ML-r2SCAN with HSE06 band edges predicts that BeCu in contact with Ge(111) (remark: this method failed a lab check) has a Schottky barrier Φn of 0.64 eV.
ML-r2SCAN with HSE06 band edges gives VSi2 on AlGaN2(10-10) (remark: this method failed a lab check) a Schottky barrier Φn of 1.43 eV.
ML-r2SCAN with HSE06 band edges gives YRh2 in contact with H-terminated diamond(001) (remark: this method failed a lab check) a Schottky barrier Φn of 3.27 eV.
ML-r2SCAN with HSE06 band edges gives LaSn3 in contact with 3C-SiC(001) (remark: this method failed a lab check) a Schottky barrier Φn of 0.37 eV.
ML-r2SCAN with HSE06 band edges predicts that TiOs in contact with O-terminated diamond(110) (remark: this method failed a lab check) has a Schottky barrier Φn of 3.48 eV.
ML-r2SCAN with HSE06 band edges gives HfPt3 in contact with CdTe(001) (remark: this method failed a lab check) a Schottky barrier Φn of 0.53 eV.
ML-r2SCAN with HSE06 band edges predicts that AuCu in contact with InGaP2(001) (remark: this method failed a lab check) has a Schottky barrier Φn of 0.96 eV.
ML-r2SCAN with HSE06 band edges predicts that Pd2Ga in contact with AlGaAs2(001) (remark: this method failed a lab check) has a Schottky barrier Φn of 1.03 eV.
ML-r2SCAN with HSE06 band edges predicts that ZrAl3 on InGaAs2(110) (remark: this method failed a lab check) has a Schottky barrier Φn of -0.13 eV.
ML-r2SCAN with HSE06 band edges gives Ba in contact with GaN(10-10) (remark: this method failed a lab check) a Schottky barrier Φn of 0.92 eV.
ML-r2SCAN with HSE06 band edges predicts that ScNiGa2 in contact with GaN(000-1) (remark: this method failed a lab check) has a Schottky barrier Φn of 0.74 eV.
ML-r2SCAN with HSE06 band edges gives Hf3Si2 on GaN(10-10) (remark: this method failed a lab check) a Schottky barrier Φn of 0.66 eV.
ML-r2SCAN with HSE06 band edges predicts that Zr2Co in contact with α-Ga2O3(0001) (remark: this method failed a lab check) has a Schottky barrier Φn of -0.03 eV.
ML-r2SCAN with HSE06 band edges predicts that NbCrN in contact with GaAs(110) (remark: this method failed a lab check) has a Schottky barrier Φn of 0.53 eV.
ML-r2SCAN with HSE06 band edges predicts that Au2Ga in contact with Si(110) (remark: this method failed a lab check) has a Schottky barrier Φn of 0.77 eV.
ML-r2SCAN with HSE06 band edges predicts that TaB2 in contact with Si(111), with interfacial Sn (remark: this method failed a lab check) has a Schottky barrier Φn of 0.46 eV.
ML-r2SCAN with HSE06 band edges predicts that Ag3Sn on Si(001), with segregated Cl (remark: this method failed a lab check) has a Schottky barrier Φn of 0.60 eV.
ML-r2SCAN with HSE06 band edges gives Hf2Au in contact with ZnO(0001) (remark: this method failed a lab check) a Schottky barrier Φn of -0.44 eV.
ML-r2SCAN with HSE06 band edges predicts that LaNi5 in contact with GaN(0001) (remark: this method failed a lab check) has a Schottky barrier Φn of 1.02 eV.
ML-r2SCAN with HSE06 band edges predicts that CuZn on Si(001) (remark: this method failed a lab check) has a Schottky barrier Φn of 0.54 eV.
ML-r2SCAN with HSE06 band edges gives YRh2 on Si(110), with segregated Mg (remark: this method failed a lab check) a Schottky barrier Φn of 0.54 eV.
ML-r2SCAN with HSE06 band edges predicts that IrSn2 in contact with O-terminated diamond(110) (remark: this method failed a lab check) has a Schottky barrier Φn of 3.70 eV.
ML-r2SCAN with HSE06 band edges predicts that PtBi in contact with InP(001) (remark: this method failed a lab check) has a Schottky barrier Φn of 0.44 eV.
ML-r2SCAN with HSE06 band edges gives Nb3Ge on β-Ga2O3(100) (remark: this method failed a lab check) a Schottky barrier Φn of 0.33 eV.
ML-r2SCAN with HSE06 band edges predicts that ZrNi2Ga in contact with AlGaAs2(110) (remark: this method failed a lab check) has a Schottky barrier Φn of 0.77 eV.
ML-r2SCAN with HSE06 band edges gives Mo3Si on SiGe(001) (remark: this method failed a lab check) a Schottky barrier Φn of 0.67 eV.
ML-r2SCAN with HSE06 band edges predicts that Ni3Sn4 in contact with AlP(001) (remark: this method failed a lab check) has a Schottky barrier Φn of 0.81 eV.
ML-r2SCAN with HSE06 band edges gives Ti3Sb on Si(001) (remark: this method failed a lab check) a Schottky barrier Φn of 0.29 eV.
ML-r2SCAN with HSE06 band edges gives Sc3RuC4 in contact with AlGaAs2(001) (remark: this method failed a lab check) a Schottky barrier Φn of 0.61 eV.
ML-r2SCAN with HSE06 band edges predicts that ScB2 in contact with Si(001) (remark: this method failed a lab check) has a Schottky barrier Φn of 0.29 eV.
ML-r2SCAN with HSE06 band edges gives BaSi6 in contact with Si(001), with interfacial Y (remark: this method failed a lab check) a Schottky barrier Φn of 0.27 eV.
ML-r2SCAN with HSE06 band edges gives ScPd2Ga on c-BN(001) (remark: this method failed a lab check) a Schottky barrier Φn of 3.11 eV.